Neural-network predictions for possibly hypothetical materials (not first-principles results).

Compound & Space group & System & Method & Remark & Result \\
\hline
In2Ga4Ni9S6 & R-3m & - & ML-r2SCAN+rVV10 & - & ΔH_f -0.5 eV per atom \\
thorium ruthenium germanide (ThRu2Ge2) & I4/mmm & - & ML-r²SCAN & - & plasma frequency 4.4 eV \\
AgAuGe2Br6 & Pa-3 & (111) surface & ML-r²SCAN & - & VBM depth below vacuum 6.6 eV \\
CsPt(SO4)2 & P-1 & - & ML-HSE06 & - & predicted band-gap energy 1.5 eV \\
scandium chromium sulfide (ScCrS3) & P6322 & (0001) facet, from the bulk band edges & ML-r2SCAN+rVV10 & - & VBM depth below vacuum 5.7 eV \\
yttrium monosilicide (111) (CrB structure) covered by CuPd (110) & - & - & ML-r2SCAN+rVV10 & this method failed a lab check & reversible work per unit area to separate the interface into two free surfaces 3.2 J/m² \\
crystalline Pd3Al/a-ZrO2 & - & - & ML-r²SCAN & a learned potential made the glass & W_sep (unrelaxed) 1.5 J/m² \\
Sn-Cu-Al compound SnCu4Al & Cmmm & (100) facet & ML-r²SCAN & - & surface energy γ 1.0 J/m² \\
rubidium calcium cerium chloride (RbCaCeCl6) & P-31c & - & ML-HSE06 & - & predicted band-gap energy 4.8 eV \\
FeScGaAlN4 & I4/mmm & (211) facet & ML-r²SCAN & - & VBM depth below vacuum 4.2 eV \\
Hg0.375Cd0.125Mg0.5Te/GaSb0.375As0.625 heterojunction (substrate: InP(001)) & - & - & ML-HSE06 + spin-orbit coupling & this method failed a lab check & valence-band offset (Hg0.375Cd0.125Mg0.5Te minus GaAs0.625Sb0.375) -0.2 eV \\
amorphous Si0.52B0.25Al0.23O1.012N0.499 & - & - & ML-r2SCAN with HSE06's shift & a learned potential made the glass; this method failed a lab check & predicted Tauc gap 5.5 eV \\
gadolinium beryllium silicide (Gd2BeSi2) & P4/mbm & (310) facet & ML-r²SCAN & - & surface energy γ 1.4 J/m² \\
Ga2AsSb (110)–Rh2Si interface & - & - & ML-r²SCAN & - & interface energy 0.7 J/m² \\
calcium yttrium palladium oxide (Ca3YPd2O9) & P-3m1 & - & ML-r²SCAN & - & plasma frequency 1.2 eV \\
diplatinum silicide (100) (ThH2 structure) covered by lead (111) & - & - & ML-r2SCAN+rVV10 & this method failed a lab check & reversible work per unit area to separate the interface into two free surfaces 1.8 J/m² \\
amorphous Si13Sb11S76 (at.%) & - & - & an ML model of a learned potential & - & specific mass 2.4 g/cm³ \\
SiO2/HfO2 (amorphous, oxide dipole layer with Sr/W = 75/25) & - & - & ML-r²SCAN & a learned potential made the glass; this method failed a lab check; the HfO2 is largely crystalline & threshold voltage shift -0.91 V \\
rubidium dysprosium zinc telluride (RbDyZnTe3) & Cmcm & (010) facet & ML-r2SCAN+rVV10 & 4f levels left out & VBM depth below vacuum 3.1 eV \\
Sc2SnI2 & P-3m1 & - & ML-r2SCAN+rVV10 & - & predicted band-gap energy 0.0 eV \\
Tl12Pd4Br5Cl15 & I213 & - & ML-r2SCAN+rVV10 & - & ΔH_f -1.0 eV per atom \\
LiBiSiO4 & Pnma & at 300 K & ML-r²SCAN & - & lattice thermal conductivity without isotope scattering 2.1 W/(m K) \\
C10H14O4 & C2 & - & ML-r2SCAN+rVV10 & - & effective mass (holes) 7 m0 \\
rubidium silver yttrium chloride (RbAg2YCl6) & R3 & - & ML-HSE06 & - & high-frequency relative permittivity 3.0 \\